Estimated by a model fitted to DFT

Si, defect pair of a Mn interstitial and Bi on a lattice site
functional: ML-HSE06
complex binding energy (positive if bound) for Bi(Si)[+] + Mn(i)[0] → (Bi(Si)-Mn(i))[+]: 0.17 eV

monoclinic ZrO2, defect pair of a native O interstitial and a Si-on-O substitution
functional: ML-estimated HSE06
remark: shallow levels aren't counted
(6+/4+) charge transition level above the VBM: 1.03 eV

ZnO, defect pair of a Zn vacancy defect and a Nb-on-Zn substitution
functional: ML-estimated HSE06
complex binding energy (positive if bound) for Fermi level in the middle of the gap: 3.26 eV

hafnon (HfSiO4), defect pair of an In-on-Si substitution and a F-on-O substitution
functional: ML-HSE06
remark: shallow levels aren't counted
(0/2-) charge transition level above the VBM: 5.7 eV

BN [F-43m], defect pair of a H interstitial and a W-on-B substitution
functional: estimated HSE06
complex binding energy (positive if bound) for W(B)[+] + H(i)[-] → (W(B)-H(i))[0]: 2.91 eV

AlN, defect pair of a Mg-on-Al substitution and an As-on-N substitution
functional: ML-predicted HSE06
remark: shallow levels aren't counted
(+/0) charge transition level above the VBM: 1.38 eV

baddeleyite-type HfO2, defect pair of a Nb-on-Hf substitution and a Be-on-Hf substitution
functional: ML-predicted HSE06
complex binding energy (positive if bound) for Be(Hf)[+] + Nb(Hf)[+] → (Be(Hf)-Nb(Hf))[2+]: 0.17 eV

alpha-BeO, defect pair of a Be vacancy defect and a Li-on-Be substitution
functional: surrogate HSE06
remark: shallow levels aren't counted
(+/0) charge transition level above the VBM: 0.71 eV

ZnTe, interstitial Mo diffusion, charge state +2
functional: surrogate HSE06
migration barrier: 1.1 eV

ordered Hf0.5Zr0.5O2 [Pc], defect pair of a Fe-on-Zr substitution and a C-on-O substitution, ordered mixed crystal
functional: surrogate HSE06
remark: shallow levels aren't counted
(5+/4+) charge transition level below the CBM: 3.77 eV

corundum (Al2O3), defect pair of a native Al interstitial and a Fe-on-Al substitution
functional: ML-HSE06
complex binding energy (positive if bound) for Fermi level in the middle of the gap: 2.67 eV

molybdenite (MoS2) [P6_3/mmc], defect pair of a C-on-S substitution and a Be-on-Mo substitution
functional: estimated HSE06
complex binding energy (positive if bound) for Be(Mo)[0] + C(S)[0] → (Be(Mo)-C(S))[0]: 1.4 eV

β-Si3N4, defect pair of a Fe-on-Si substitution and an Al-on-Si substitution
functional: estimated HSE06
complex binding energy (positive if bound) for Fermi level at the valence band maximum: 0.4 eV

α-SnO [P4/nmm], P on O's site next to Zr on Sn's site
functional: estimated HSE06
complex binding energy (positive if bound) for P(O)[-] + Zr(Sn)[0] + 2 h⁺ → (P(O)-Zr(Sn))[+]: 0.45 eV

4H-SiC [P63mc], Cl on Si's site next to Ga on Si's site
functional: ML-estimated HSE06
remark: shallow levels aren't counted
(2+/+) charge transition level above the VBM: 1.25 eV

Sc2O3 [Ia-3], interstitial Cu diffusion, bixbyite, charge state +2
functional: estimated HSE06
migration barrier: 1.16 eV

GaN, defect pair of an Y-on-Ga substitution and an As-on-N substitution
functional: ML-predicted HSE06
complex binding energy (positive if bound) for Fermi level in the middle of the gap: -0.37 eV

beta-Ga2O3 [C2/m], defect pair of a Mn interstitial and a Fe-on-Ga substitution
functional: ML-estimated HSE06
complex binding energy (positive if bound) for neutral defects: 0.63 eV

ZnS [F-43m], vacancy-assisted diffusion of substitutional Be on Zn sites, zinc-blende, charge state -2
functional: estimated HSE06
migration barrier: 1.53 eV

Ge, defect pair of a Co interstitial and B on a lattice site
functional: ML-HSE06
complex binding energy (positive if bound) for B(Ge)[-] + Co(i)[+] → (B(Ge)-Co(i))[0]: 0.39 eV

α-quartz SiO2 [P3221], Na on Si's site next to interstitial C
functional: ML-estimated HSE06
complex binding energy (positive if bound) for Na(Si)[0] + C(i)[+] → (Na(Si)-C(i))[+]: 5.54 eV

2H-WS2 [P63/mmc], interstitial K next to interstitial Ni
functional: surrogate HSE06
remark: shallow levels aren't counted
(2+/+) charge transition level above the VBM: 0.21 eV

hexagonal La2O3 [P-3m1], defect pair of a Mn-on-La substitution and a C-on-O substitution
functional: surrogate HSE06
remark: shallow levels aren't counted
(5+/3+) charge transition level below the CBM: 2.88 eV

GeO2 [P42/mnm], Pd migration by the interstitial mechanism, rutile, charge +1
functional: surrogate r2SCAN
migration barrier: 0.41 eV

GaSb, defect pair of a Zn-on-Ga substitution and a F-on-Sb substitution
functional: surrogate HSE06
remark: shallow levels aren't counted
(+/-) charge transition level above the VBM: 0.51 eV

Al5Y3O12 [Ia-3d], interstitial Ga diffusion, garnet, charge state +1
functional: ML-predicted HSE06
migration barrier: 0.73 eV

ZnSe, defect pair of a Na interstitial and a Ti-on-Zn substitution
functional: surrogate HSE06
complex binding energy (positive if bound) for Fermi level in the middle of the gap: -0.21 eV

MgO, defect pair of a C interstitial and a N-on-O substitution
functional: ML-HSE06
complex binding energy (positive if bound) for N(O)[0] + C(i)[+] → (N(O)-C(i))[+]: 3.11 eV

bixbyite In2O3 [Ia-3], Li on In's site next to S on O's site
functional: ML-estimated HSE06
remark: shallow levels aren't counted
(2+/0) charge transition level above the VBM: 1.83 eV

cubic diamond (C), defect pair of a Li interstitial and Si on a lattice site
functional: surrogate HSE06
complex binding energy (positive if bound) for Si(C)[0] + Li(i)[+] → (Si(C)-Li(i))[+]: 0.22 eV

CuAu-I ordered InGaAs2 [P-4m2], La on Ga's site next to interstitial As, an ordered alloy
functional: surrogate HSE06
complex binding energy (positive if bound) for neutral defects: 0.22 eV

2H-WSe2 [P63/mmc], Sr on W's site next to interstitial O
functional: ML-HSE06
complex binding energy (positive if bound) for Sr(W)[3-] + O(i)[0] → (Sr(W)-O(i))[3-]: 0.45 eV